Surrogate-model predictions (not calculations)

Compound  Space group  Theory  Cohesive energy E_c [eV/atom]
CaLa2S4  #227  ML-DFT (r2SCAN)  5.43
TiNiN  #216  ML-DFT (r2SCAN)  5.76
Rb3ScV2O8  #87  ML-r2SCAN+rVV10  5.58
La3CoAl  Pm-3m  ML-DFT (r2SCAN)  4.16
Na4RuNbO6  #5  ML-DFT (r2SCAN)  4.89
NpO2(NbO3)  #33  ML-DFT (r2SCAN)  6.70
Ca3CrCo2P3Pt3  #4  ML-DFT (r2SCAN)  4.76
CaSiAs  Cmcm  ML-DFT (r2SCAN)  3.90
Ra2Sr3Zr2Ti3O15  #2  ML-DFT (r2SCAN)  6.53
BaRu4O8  I4/m  ML-DFT (r2SCAN)  5.28
Au2AgSn  #123  ML-DFT (r2SCAN)  3.23
Nb4V3CrSb6O23  P-62m  ML-DFT (r2SCAN)  5.55
Ta2ZnGe2Al3  #157  ML-DFT (r2SCAN)  4.58
Hf9V2CdCu5O27  #160  ML-DFT (r2SCAN)  6.57
Mg2Nd2TiO8  Cm  ML-DFT (r2SCAN)  6.09
Fr3La3Tb4Ti2O16  #2  ML-r2SCAN+rVV10  6.56
Y6AgGa  #139  ML-DFT (r2SCAN)  4.02
YSc2IrO8  #65  ML-DFT (r2SCAN)  6.04
Fe6AgGe  #225  ML-DFT (r2SCAN)  4.24
Pd7SnSb2As2  #139  ML-DFT (r2SCAN)  3.95
Fe10GaAu3  #225  ML-DFT (r2SCAN)  4.23
TiSi2Bi  #123  ML-DFT (r2SCAN)  4.15
Ba7Si4S15  P1  ML-r2SCAN+rVV10  4.97
Ti4Al2ZnRh2  #38  ML-DFT (r2SCAN)  4.84